Estimates, from a fitted model

For each compound: ML-estimated electron work function [eV]; ML-estimated enthalpy of formation ΔH_f [eV/atom]
La1.88Sr1.12Mn2O7 is 3.77 -3.0
La0.69Li0.31B6 (space group Pm-3m) is 2.83 -0.44
As2Ca2Zn is 3.82 -1.0
Ta2SiSe4 is 4.50 -0.8
Pr0.6Lu0.4B6 is 3.11 -0.47
Zr0.41Nb0.59B is 3.88 -0.9
P2Pt2Tm is 4.52 -1.0
GaTiTe is 4.59 -0.66
La0.92Sr0.08B6 is 2.69 -0.54
Zn1.79Sn0.21N2 (space group P63mc) is 4.73 -0.09
CaSr3 is 2.61 -0.02
Na1.9Li0.1PbSe2 is 4.10 -0.9
FTe is 5.28 -1.2
As4Yb5 is 3.38 -1.4
Rh2C3 is 4.77 0.22
Al5CuB2NO10 is 5.05 -2.8